Learned estimates of DFT results for real and hypothetical materials:

Calculations on AgHfGeO5 (C2/c) with ML-DFT-r2SCAN yield an E_CB2 − E_CB1 of 0.09 eV.
With ML-DFT-r2SCAN, we obtain for Li₂CeSb₂ (#164) an E_CB2 − E_CB1 of 0.06 eV.
Calculations on AgPtAuF₆ (#163) with ML-DFT-r2SCAN yield an E_CB2 − E_CB1 of 0.41 eV.
Calculations on BaCo₂O₄ (#227) with ML-DFT-r2SCAN yield an E_CB2 − E_CB1 of 0.02 eV.
With ML-r2SCAN+rVV10, we obtain for Ba₆Te₆Ir₆SeS₂ (#1) an E_CB2 − E_CB1 of 0.27 eV.
With ML-r2SCAN+rVV10, we obtain for CdAl2SiN4 (Pnma) an E_CB2 − E_CB1 of 1.03 eV.
Calculations on AgGaICl₃ (#1) with ML-r2SCAN+rVV10 yield an E_CB2 − E_CB1 of 1.34 eV.
Calculations on K₂GeI₄ (#139) with ML-r2SCAN+rVV10 yield an E_CB2 − E_CB1 of 0.03 eV.
Calculations on Y₆N₃S₄Br (#62) with ML-DFT-r2SCAN yield an E_CB2 − E_CB1 of 0.01 eV.
Calculations on As7Pb5I2F43 (I4/m) with ML-DFT-r2SCAN yield an E_CB2 − E_CB1 of 0.06 eV.
With ML-r2SCAN+rVV10, we obtain for Ge₁₄H₁₆Ag₂F₆Te₆O₈S₂ (#12) an E_CB2 − E_CB1 of 0.23 eV.
With ML-DFT-r2SCAN, we obtain for MnTl₂Pt₂O₅ (#74) an E_CB2 − E_CB1 of 0.47 eV.
With ML-DFT-r2SCAN, we obtain for MgOsH₈ (#82) an E_CB2 − E_CB1 of 1.32 eV.
With ML-DFT-r2SCAN, we obtain for Sr2YSbO6 (P21/c) an E_CB2 − E_CB1 of 0.34 eV.
With ML-DFT-r2SCAN, we obtain for ScTl₂NpO₈ (#155) an E_CB2 − E_CB1 of 0.39 eV.
Calculations on Tl₂SnBr₆ (#87) with ML-r2SCAN+rVV10 yield an E_CB2 − E_CB1 of 3.21 eV.